Machine-learning estimates for known or invented materials:

When Hf7V7Ni3GeC7 (No. 31) is calculated with ML-r²SCAN, the estimated energy gap is 0.00 eV.

We ran ML-r2SCAN and r2SCAN+rVV10 on Cd2Mg2TeSe3 (No. 5) and found that its electronic dielectric constant is 5.43.

When selenium dissolved at low concentration in La (No. 194) is calculated with ML-r²SCAN, the solution energy referenced to the solute's elemental chemical potential is -2.59 eV.

When the strontium nickel arsenide SrNi3As2 (No. 12) is calculated with ML-r²SCAN, the G-modulus is 40.5 GPa.

We ran ML-r²SCAN on the cesium lead gold iodide Cs5PbAu3I4 (No. 155) and found that its mh is 4.4 m_0.

We ran ML-r2SCAN+rVV10 on a neutral V_S center in BeGa4As4S (No. 160) (S-rich chemical potentials) and found that its defect formation energy is 4.21 eV.

When the (110) intermetallic Nb4Zn5 surface (No. 139) is calculated with ML-r²SCAN, the work function is 4.46 eV.

When amorphous Zr34Si26Hf23Ba17 oxynitride with 16% N is calculated with ML-r2SCAN+rVV10 (remark: a learned potential made the glass), the dens. is 5.64 g/cm3.

We ran ML-r²SCAN on intermetallic Nb5WOs2 (No. 115) and found that its electron-phonon resistivity at 300 K is 15.2 μΩ-cm.

When amorphous Sb66Ta34 oxynitride with 40% N is calculated with ML-r²SCAN (remark: a learned potential made the glass), the E_form is -1.48 eV atom⁻¹.

We ran ML-r2SCAN+rVV10 on the (10-12) surface plane of barium silicide BaSi3 (No. 194) and found that its work function is 3.32 eV.

We ran ML-r2SCAN+rVV10 with HSE06 band edges on a fcc Co(110)/TlBiS2(0001) Schottky contact (remark: this method failed a lab check) and found that its barrier height ΦBn is -0.44 eV.

When the mercury technetium oxide HgTc2O8 (No. 8) is calculated with ML-r2SCAN+rVV10, the estimated energy gap is 2.77 eV.

When amorphous titanium-germanium-arsenic-phosphorus (21 at.% Ti, 41 at.% Ge, 22 at.% As and 16 at.% P) is calculated with ML-r2SCAN+rVV10 (remark: a learned potential made the glass), the dens. is 5.02 g/cm3.

When the PbTiO3/YScxLu1−xO3 (x = 0.5) heterojunction, coherently strained to (001)-oriented KNbO3 is calculated with an ML model of a dielectric-dependent hybrid+SOC (remark: this method failed a lab check), the valence band offset Ev(PbTiO3) − Ev(YSc0.5Lu0.5O3) is 0.83 eV.

When the sodium aluminum phosphide Na3AlP2 (No. 72) is calculated with ML-r2SCANh (remark: without LO-TO splitting), the highest phonon wavenumber at q = 0 (without LO–TO splitting) is 418 cm⁻¹.

When Y2In10Ge6Pt11 (Immm) is calculated with ML-r2SCAN+rVV10, the G-modulus is 41.3 GPa.

We ran ML-r2SCAN+rVV10 on the (310) surface of Ag2TcF8 (C2/m) and found that its work function is 6.85 eV.

We ran ML-r2SCAN, quasi-harmonic to first order on VGa7B16Ru7 (No. 160) and found that its r2SCAN-calculated average linear thermal expansivity at T = 300 K is 6.8 ×10⁻⁶ K⁻¹.

When the ZnGeP2(100)/CaGeN2(001) heterointerface is calculated with ML-r2SCAN+rVV10 with HSE06 band edges, the valence band offset Ev(ZnGeP2) − Ev(CaGeN2) is 1.43 eV.

We ran ML-HSEsol on the calcium sodium aluminum telluride CaNa8Al7Te16 (No. 82) and found that its estimated energy gap is 0.00 eV.

We ran ML-r²SCAN on Hf3CoIrCuZnSb2 (No. 156) and found that its G-modulus is 65 GPa.

We ran ML-r²SCAN on ScNi5 deposited on InGaP2(001) and found that its interface energy is -0.54 J m-2.

When intermetallic MgV2Ga4 (No. 139) is calculated with ML-r²SCAN, the intraband plasma frequency is 2.42 eV.